V2Cd2BaO8 (I4_1/acd) by ML-r²SCAN+U → shear elastic modulus 35.6 GPa
Ta2Ba4O9 (P-3c1), (0001) surface by ML-r2SCAN → valence band maximum below the vacuum level 2.71 eV
YVAl (Amm2) by ML-r2SCAN → ωp 1.55 eV
tetragonal AgInS2 (101)/rhombohedral LiRhO2 (0001) heterostructure by ML-r²SCAN+rVV10 with HSE06 band edges → hole barrier from AgInS2 into LiRhO2 -0.35 eV
SrPb2Ca5Br16 (Cm) by ML-HSEsol → electronic dielectric constant 3.39
Fe8HfV3 (R3m) by ML-r2SCAN → estimated VBM–CBM gap 0.00 eV
In0.375Ga0.625As/In0.4375Ga0.5625As0.5625Sb0.4375 interface, strained to InP (001) by ML-HSE06+SOC (remark: this method failed a lab check) → electron barrier from In0.375Ga0.625As into In0.4375Ga0.5625As0.5625Sb0.4375 0.24 eV
BaLaAgTe3 (Cmcm), (041) surface, from the bulk band edges by ML-r²SCAN+rVV10 → valence band maximum below the vacuum level 5.21 eV
Heusler Co2FeGa (100) on a tetragonal InGaAs2 (100) [zincblende (110)] substrate by ML-r²SCAN+rVV10 with HSE06 band edges (remark: this method failed a lab check) → φBn -0.03 eV
SrCoMgAl5 (Imm2) by ML-r2SCAN → estimated VBM–CBM gap 0.00 eV
V2Sm2O7 (Fd-3m) by ML-r2SCAN → electron band mass 0.83 m₀
Ba2YPd4Sn3 (P31m) by ML-r2SCAN → formation enthalpy -0.82 eV atom⁻¹
Sn2Pd2GdPr3O14 (C2/m), neutral point defect Va_O, μ_O at the O-rich limit by ML-r2SCAN → defect formation energy 2.45 eV
amorphous Si81Co19 oxynitride with 66% N by ML-r2SCAN (remark: a learned potential made the glass) → static dielectric constant 8.3
SnAg3InCdSe2S4 (C2) by ML-r2SCAN → high-frequency dielectric constant ε∞ (r2SCAN) 7.30
MgCd8TeS8 (P-31m), at 300 K by ML-r²SCAN+rVV10 → isotopically pure lattice thermal conductivity 1.43 W/mK
cubic NaCl (100)/orthorhombic BaCO3 (100) heterostructure by ML-r²SCAN+rVV10 with HSE06 band edges → hole barrier from NaCl into BaCO3 -0.64 eV
InCa3P3 (Pnma), (100) surface by ML-r2SCAN → valence band maximum below the vacuum level 3.44 eV
amorphous GaSeS (atomic ratio Ga:Se:S = 11:19:70) by ML-r²SCAN with HSE06's shift (remark: a learned potential made the glass; this method failed a lab check) → estimated optical band gap (Tauc) 1.84 eV
β-In0.5Ga1.5O3/β-Al0.75Ga1.25O3 interface, strained to β-Sc2O3 (001) by an ML model of a dielectric-dependent hybrid+SOC (remark: this method failed a lab check) → hole barrier from β-In0.5Ga1.5O3 into β-Al0.75Ga1.25O3 0.11 eV
amorphous CoHfAl (atomic ratio Co:Hf:Al = 89:7:4) by ML-r2SCAN (remark: a learned potential made the glass; the modulus is about 15% above a fully relaxed glass's) → E 155 GPa
Sr3K2Br8 (C2/m) by ML-r²SCAN+rVV10 → formation enthalpy -2.24 eV atom⁻¹
ZnTiK6TeC6O18 (P312) by ML-r2SCAN → lattice contribution to the thermal conductivity at 300 K (directional average, single isotope per element, r2SCAN + BTE) 0.79 W/mK
MnLu2Se4 (P3_121) by ML-r2SCAN → high-frequency dielectric constant ε∞ (r2SCAN) 7.25